Estimates for ideal, clean interfaces

[surrogate r²SCAN+rVV10] cubic ZrOS(110) with a tetragonal AgInS2(110) overlayer: W_sep = 1.2 J/m^2
[surrogate r²SCAN+rVV10] tetragonal PbTiO3(100) with an AuCu3-type TmIn3(100) overlayer (remark: this method failed a lab check: work of separation): W_sep = 1.7 J/m^2
[surrogate r²SCAN+rVV10] Li(110)/Mo-terminated cubic perovskite-structured SrMoO3(001) (remark: this method has passed no lab check, and failed one on pairs that react): W_sep = 1.7 J/m^2
[surrogate r²SCAN+rVV10] cubic PbS(110) with a hexagonal CaIn2P2(10-10) overlayer: W_sep = 0.6 J/m^2
[surrogate r²SCAN+rVV10] hexagonal BaNiO3(10-10) with a cubic TiC(100) overlayer (remark: this method failed a lab check: work of separation): W_sep = 0.4 J/m^2
[surrogate r²SCAN+rVV10] layered LiNbO2(0001) with a rock-salt TbAs(100) overlayer (remark: this method failed a lab check: work of separation): W_sep = 0.7 J/m^2
[surrogate r²SCAN+rVV10] orthorhombic NbB(001) with an α-W(100) overlayer: W_sep = 5.9 J/m^2
[surrogate r²SCAN+rVV10] P63/mmc NiSb(10-11) on F-43m CdS(100) (remark: this method failed a lab check: work of separation): W_sep = 1.4 J/m^2
[surrogate r²SCAN+rVV10] Pt3Sn(111)/calcite-structured MgCO3(10−14) (remark: this method failed a lab check: a work of adhesion's change between two substrates): W_sep = 0.5 J/m^2
[surrogate r²SCAN+rVV10] β-PbF2(111) with a cubic Laves phase HfMo2(100) overlayer (remark: this method failed a lab check: work of separation): W_sep = 2 J/m^2
[surrogate r²SCAN+rVV10] PbFCl-type BaHCl(001) with an orthorhombic NiSi(111) overlayer (remark: this method failed a lab check: work of separation): W_sep = 0.7 J/m^2
[surrogate r²SCAN+rVV10] fcc Rh(110) with a cubic ZrIr3(110) overlayer: W_sep = 6.3 J/m^2
[surrogate r²SCAN+rVV10] cubic SnTe(110) with a perovskite GdGaO3(100) overlayer: W_sep = 0.5 J/m^2
[surrogate r²SCAN+rVV10] hexagonal Zn(0001) with a CrB-type NiB(010) overlayer: W_sep = 2.1 J/m^2
[surrogate r²SCAN+rVV10] rock-salt MgO(100) with a cubic Li2Se(111) overlayer: W_sep = 0.5 J/m^2
[surrogate r²SCAN+rVV10] tetragonal MnGa(001) with a L12 ThRh3(100) overlayer: W_sep = 4.8 J/m^2